Machine-learning estimates, not calculations

## δ-NbN(100)/cubic PbSe(110) junction
estimated r2SCAN+rVV10 results
remark: this method failed a lab check: work of separation
work of interfacial separation: 1.06 J/m^2

## CoAl(110) in contact with SnO2(101) (rutile type)
estimated r2SCAN+rVV10 results
remark: this method failed a lab check: a work of adhesion's change between two substrates
work of separation (WoS): 2.71 J/m^2